Machine-learning estimates, not calculations

Within ML-HSE06, a nearest-neighbor Ni$_{\mathrm{i}}$–Y$_{\mathrm{Al}}$ pair in AlN is found to have a binding energy (positive if they attract) (Y_Al(0) + Ni_i(0) → Y_Al–Ni_i(0)) of 0.28 eV. Br on O's site next to interstitial Hf in monoclinic HfO2 (space group P21/c) was studied in surrogate HSE06, where its binding energy (positive if they attract) (between neutral defects) equals 0.81 eV. Within ML-HSE06, a nearest-neighbor C$_{\mathrm{O}}$–C$_{\mathrm{O}}$ pair in fluorite CeO$_2$ is found to have a binding energy (positive if they attract) (between neutral defects) of 3.52 eV. A nearest-neighbor Si$_{\mathrm{Hf}}$–Mg$_{\mathrm{Zr}}$ pair in ordered Hf$_{0.5}$Zr$_{0.5}$O$_2$ (space group Pc) (an ordered alloy) was studied in ML-predicted HSE06, where its binding energy (positive if they attract) (Mg_Zr(0) + Si_Hf(0) → Mg_Zr–Si_Hf(0)) equals 1.31 eV. Cl on S's site next to Ga on Mo's site in 2H-MoS2 (space group P63/mmc) was studied in ML-estimated HSE06, where its binding energy (positive if they attract) (between neutral defects) equals 1.77 eV. Within estimated HSE06, a nearest-neighbor Ta$_{\mathrm{Zr}}$–Nb$_{\mathrm{Zr}}$ pair in baddeleyite (ZrO$_2$) is found to have a binding energy (positive if they attract) (Nb_Zr(-1) + Ta_Zr(+1) → Nb_Zr–Ta_Zr(0)) of 0.26 eV. Within ML-predicted HSE06, Ag on Zr's site next to C on O's site in ZrSiO4 (space group I41/amd) is found to have a binding energy (positive if they attract) (Ag_Zr(-1) + C_O(+4) → Ag_Zr–C_O(+3)) of 4.96 eV. Within surrogate HSE06, a nearest-neighbor Sn$_{\mathrm{B}}$–S$_{\mathrm{N}}$ pair in h-BN (space group P6$_3$/mmc) is found to have a binding energy (positive if they attract) (S_N(0) + Sn_B(-1) → S_N–Sn_B(-1)) of 1.71 eV. A nearest-neighbor Be$_{\mathrm{In}}$–Ba$_{\mathrm{Ga}}$ pair in InGaZnO$_4$ (space group P2/m) (an ordered alloy) was studied in ML-predicted HSE06, where its binding energy (positive if they attract) (Ba_Ga(+1) + Be_In(+1) → Ba_Ga–Be_In(+2)) equals 1.39 eV. Within ML-estimated HSE06, a nearest-neighbor Te$_{\mathrm{O}}$–Hf$_{\mathrm{Si}}$ pair in α-quartz SiO$_2$ (space group P3$_2$21) is found to have a binding energy (positive if they attract) (between neutral defects) of 0.44 eV. Within estimated HSE06, a nearest-neighbor Ca$_{\mathrm{Al}}$–Be$_{\mathrm{Al}}$ pair in α-Al$_2$O$_3$ is found to have a binding energy (positive if they attract) (Be_Al(-1) + Ca_Al(-1) → Be_Al–Ca_Al(-2)) of -0.29 eV. Within estimated HSE06, a vanadium interstitial neighboring a vanadium interstitial in diamond (C) is found to have a binding energy (positive if they attract) (vanadium_i(-1) + vanadium_i(0) → vanadium_i–vanadium_i(-1)) of 3.43 eV. A nearest-neighbor S$_{\mathrm{C}}$–H$_{\mathrm{C}}$ pair in 4H-SiC was studied in ML-HSE06, where its binding energy (positive if they attract) (between neutral defects) equals 3.9 eV. Within estimated HSE06, a nearest-neighbor Cl$_{\mathrm{i}}$–Mg$_{\mathrm{Ga}}$ pair in GaAs is found to have a binding energy (positive if they attract) (between neutral defects) of 1.5 eV. Within estimated HSE06, Mg on In's site next to interstitial O in bixbyite In2O3 (space group Ia-3) is found to have a binding energy (positive if they attract) (between neutral defects) of 1.4 eV. Within ML-estimated HSE06, a nearest-neighbor Y$_{\mathrm{Ge}}$–Cd$_{\mathrm{Ge}}$ pair in rutile GeO$_2$ is found to have a binding energy (positive if they attract) (between neutral defects) of 0.85 eV.